In0.4375Al0.5625As0.8125P0.1875/In0.4375Ga0.5625As0.75Sb0.25 heterojunction grown on InP(001) by ML-HSE06 + spin-orbit coupling (remark: this method failed a lab check) -> valence-band edge of In0.4375Al0.5625As0.8125P0.1875 above that of In0.4375Ga0.5625As0.75Sb0.25 -0.64 eV
a-Ge43As14Te43 (at.%) by ML-r²SCAN+D3 (remark: a learned potential made the glass) -> formation energy 0.08 eV per atom
cubic TaN(100)/orthorhombic Ag5SbS4(110) interface by ML-r²SCAN+rVV10 with HSE06 band edges (remark: this method failed a lab check) -> n-type Schottky barrier height 0.31 eV
HfMgN2 (I-42d, #122), Al_Hf defect by ML-r²SCAN with HSE06 band edges (remark: further charges may be stable) -> acceptor ionization energy (0/−1) 0.79 eV